Approximate values from a learned model (not first-principles results):

ML-r2SCAN run on Ti2NbC3 (titanium niobium carbide) (space group Pnma, no. 62) finished: predicted band gap = 0.00 eV
ML-r²SCAN+rVV10 run on non-crystalline ZnNbH (atomic ratio Zn:Nb:H = 68:13:19, 2.346 g/cc) (remark: a learned potential made the glass) finished: formation energy = 0.15 eV/atom
ML-r²SCAN+rVV10 with HSE06 band edges run on cubic barium stannate (100)/cubic zinc aluminate (110) heterointerface finished: valence offset (film less substrate) = 0.51 eV
ML-r²SCAN+rVV10 run on TbPaS4 (terbium protactinium sulfide) (space group P4/mmm, no. 123) finished: hole mass = 0.52 m_e
ML-r²SCAN+rVV10 run on monoclinic Hf2Te(001)/rhombohedral bismuth selenide (0001) junction (remark: this method failed a lab check) finished: work of separation = 0.81 J/m²
ML-HSE06 run on SrLaInTe2S2 (space group P21/m), (100) surface, from the bulk band edges finished: ionization energy = 5.41 eV
ML-r2SCAN run on BaBi2F8 (space group C2/m) finished: hole mass = 2.11 m_e
ML-r²SCAN+rVV10 with HSE06 band edges run on Cr(110) on CaF2(110) (fluorite structure) finished: electron barrier = 3.27 eV
ML-r²SCAN with HSE06 band edges run on RbMgF3 (rubidium magnesium fluoride) (space group P63/mmc, no. 194), platinum substituting for magnesium (remark: further charges may be stable) finished: transition level above valence band (+1/0) = 3.67 eV
ML-r²SCAN and r²SCAN+rVV10 run on Ge2Te3 (space group Pnma, no. 62) finished: electronic permittivity = 18.8
ML-r2SCAN run on (201)-oriented intermetallic Sc4MgGa5 surface (space group P4/mmm, no. 123) finished: work function = 3.79 eV
ML-HSE06+SOC run on Si0.03125Ge0.96875/In0.8125Ga0.1875As0.375P0.625 on InP(110) (remark: this method failed a lab check) finished: electron barrier from the first layer into the second = 0.20 eV